Within ML-DD-RSH-CAM, a $\mathrm{Si_{Ga}}$ center in AlGa$_2$N$_3$ in #44 (remark: further charges may be stable) is found to have a (0/+1) donor level above the valence band of 4.31 eV.